# Learned estimates of DFT results (not first-principles results)

ML-DFT-r2SCAN gives HfZnMgO4 (Imma, No. 74) a widest gap in the phonon density of states of 9 cm-1.